Machine-learning estimates for real and hypothetical materials (not calculations)

We ran ML-r2SCAN on a dilute Sb solute in W (Pm-3n) and found that its heat of solution ΔH_sol from the pure element is 1.92 eV. We ran ML-r2SCAN+rVV10 on an isolated Sn impurity in P (No. 166) and found that its heat of solution ΔH_sol from the pure element is 0.77 eV.